* AuRhAg [Pnma]: ML-r2SCAN room-temperature resistivity 15.1 μΩ-cm
* CoTe₂ (cobalt ditelluride) [P3̄m1]: ML-PBEsol + spin-orbit coupling room-temperature resistivity 24.8 μΩ-cm
* Sc₂GeS₃ [P3̄m1]: ML-PBEsol + spin-orbit coupling room-temperature resistivity 54 μΩ-cm
* NiCu₂P [R3m]: ML-PBEsol + spin-orbit coupling room-temperature resistivity 14.6 μΩ-cm
* CoPt₂Sn [Fm3̄m]: ML-PBEsol + spin-orbit coupling room-temperature resistivity 22.8 μΩ-cm
* NiGeTe [P4/nmm]: ML-r2SCAN room-temperature resistivity 27.4 μΩ-cm
* Ca₆RhSb₂ [P6̄2m]: ML-r2SCAN room-temperature resistivity 93 μΩ-cm
* Cr₂Au₂C [P3̄m1]: ML-PBEsol room-temperature resistivity 20.4 μΩ-cm
* Er6Cu8SiTc6Ge5 [I-4]: ML-r2SCAN room-temperature resistivity 142 μΩ-cm
* TaNi₃ [I4/mmm]: ML-PBEsol + spin-orbit coupling room-temperature resistivity 10.6 μΩ-cm
* ordered ScTe₀.₇₅S₀.₂₅ [Cmmm]: ML-r2SCAN room-temperature resistivity 77 μΩ-cm
* BaCa3Pd8 [P3m1]: ML-r2SCAN room-temperature resistivity 33.8 μΩ-cm
* Hf₂W₃Re [R3̄m]: ML-r2SCAN room-temperature resistivity 15.3 μΩ-cm
* Sc₂SiBSe [P6̄m2]: ML-PBEsol room-temperature resistivity 18.9 μΩ-cm
* TaNb₂Mo [P4/mmm]: ML-r2SCAN room-temperature resistivity 12.5 μΩ-cm
* CaTb4In18Ni12Au [C2]: ML-r2SCAN room-temperature resistivity 31.4 μΩ-cm
* RhPt3Bi8 [P2/m]: ML-r2SCAN room-temperature resistivity 18.6 μΩ-cm
* V₂MoH [I4̄m2]: ML-r2SCAN room-temperature resistivity 13.1 μΩ-cm
* Hf5ZnB8 [P-6m2]: ML-r2SCAN room-temperature resistivity 17.7 μΩ-cm
* Y₄Sb₃S [I4/mmm]: ML-r2SCAN room-temperature resistivity 24.3 μΩ-cm
* CeRhAl4Si2 [P4/mmm]: ML-PBEsol room-temperature resistivity 34.1 μΩ-cm
* SrRh₃Cu₂ [P6/mmm]: ML-r2SCAN room-temperature resistivity 27.9 μΩ-cm
* Li5Y3Hf3Se12 [C2/m]: ML-r2SCAN room-temperature resistivity 65 μΩ-cm
* Y₆Zn₅Sn [Immm]: ML-r2SCAN room-temperature resistivity 68 μΩ-cm